{"formula": "GaF3", "sg": "I4", "xc": "ML-DFT (r2SCAN)", "remark": "without LO-TO splitting", "maximum zone-center phonon frequency (no LO-TO splitting) [cm-1]": 649}
{"formula": "CaLaCrTiO6", "sg": "Pc", "xc": "ML-r2SCAN+U and HSE06", "high-frequency dielectric constant": 5.0}